Estimates for ideal, clean interfaces

Compound & Theory & Remark & Work of separation [J/m²] \\
\hline
Ca(001) coating on B-terminated aluminium diboride-structured TiB$_2$(0001) & ML-estimated r²SCAN+rVV10 & this method has passed no lab check, and failed one on pairs that react & 3.4 \\
ZrSi$_2$(021) deposited on TaB(111) & ML-estimated r²SCAN+rVV10 & - & 3.39 \\
BaAg$_2$(121) deposited on CoSi(110) & ML-estimated r²SCAN+rVV10 & - & 1.98 \\
LaGa$_2$(10-12) deposited on MoGe$_2$(001) & ML-estimated r²SCAN+rVV10 & - & 2.47 \\
P63/mmc Pt2Si3(0001) on P63/mmc Hf2S(0001) & ML-estimated r²SCAN+rVV10 & - & 3.99 \\
NbO(100) deposited on Ba$_2$ZnAs$_2$(010) & ML-estimated r²SCAN+rVV10 & this method failed a lab check: work of separation & 1.13 \\
I4/mcm W5Si3(110) on Fm-3m Li2S(110) & ML-estimated r²SCAN+rVV10 & this method failed a lab check: work of separation & 1.14 \\
MoP(10-11) deposited on BaSnO$_3$(100) & ML-estimated r²SCAN+rVV10 & this method failed a lab check: work of separation & 2.19 \\
In(101) coating on molybdenum disilicide-structured MoSi$_2$(110) & ML-estimated r²SCAN+rVV10 & this method has passed no lab check, and failed one on pairs that react & 1.64 \\
P4/mmm CoPt(100) on R3m RbIO3(11-20) & ML-estimated r²SCAN+rVV10 & this method failed a lab check: work of separation & 2.22 \\
Pd(110) deposited on BaNb$_4$O$_6$(001) & ML-estimated r²SCAN+rVV10 & - & 1.86 \\
P42/nmc HfO2(001) on Cmc21 BaZnF4(010) & ML-estimated r²SCAN+rVV10 & - & 0.94 \\
Mo$_2$N(001) deposited on VTc(110) & ML-estimated r²SCAN+rVV10 & - & 4.5 \\
ScRh$_3$(100) deposited on ZrNi$_3$(10-10) & ML-estimated r²SCAN+rVV10 & - & 4.67 \\
Ta(110) coating on pseudobrookite-structured Ta$_3$N$_5$(011) & ML-estimated r²SCAN+rVV10 & this method failed its lab check & 2.94 \\
P63/mmc K3P(10-10) on R-3m Ba3As2O8(0001) & ML-estimated r²SCAN+rVV10 & - & 0.84 \\
MgAl$_2$O$_4$(100) deposited on BaMg$_2$Sb$_2$(0001) & ML-estimated r²SCAN+rVV10 & - & 1.54 \\
WC(10-11) deposited on ZnO(11-20) & ML-estimated r²SCAN+rVV10 & this method failed a lab check: work of separation & 3.07 \\
Ta(110) coating on N-terminated δ-MoN-structured MoN(11−20) & ML-estimated r²SCAN+rVV10 & this method has passed no lab check, and failed one on pairs that react & 4.31 \\
CuSe$_2$(101) deposited on NbAs(001) & ML-estimated r²SCAN+rVV10 & - & 3.67 \\
Cmc21 Ag2GeS3(100) on P-62m CaAgAs(10-10) & ML-estimated r²SCAN+rVV10 & - & 1.03 \\
P63/mmc Cr2AlC(10-10) on Fm-3m InTe(100) & ML-estimated r²SCAN+rVV10 & - & 1.15 \\
Ca(001) on NiSi(011) (MnP structure) & ML-estimated r²SCAN+rVV10 & this method has passed no lab check, and failed one on pairs that react & 2.36 \\
MnIr(112) deposited on MnPd(101) & ML-estimated r²SCAN+rVV10 & - & 4.35 \\
MgAg(111) deposited on TiB$_2$(0001) & ML-estimated r²SCAN+rVV10 & - & 3.24 \\
CoAl(110) coating on rock salt-structured VN(001) & ML-estimated r²SCAN+rVV10 & this method has passed no lab check, and failed one on pairs that react & 1.98 \\
BaAg$_2$(121) deposited on Rb$_2$PtS$_2$(011) & ML-estimated r²SCAN+rVV10 & this method failed a lab check: work of separation & 0.5 \\
Co$_2$Al$_9$(011) deposited on BaBiO$_3$(001) & ML-estimated r²SCAN+rVV10 & this method failed a lab check: work of separation & 2.8 \\
Cmce Ga(001) on Fd-3m Mg2GeO4(111) & ML-estimated r²SCAN+rVV10 & this method failed a lab check: work of separation & 1.57 \\
NbFeSb(100) deposited on ZnRh$_2$O$_4$(100) & ML-estimated r²SCAN+rVV10 & - & 3.95 \\
Pt$_2$Te$_3$(0001) deposited on CaO(100) & ML-estimated r²SCAN+rVV10 & this method failed a lab check: work of separation & 0.4 \\
Pm-3m TaIr3(111) on Fd-3m YRh2(111) & ML-estimated r²SCAN+rVV10 & - & 4.22 \\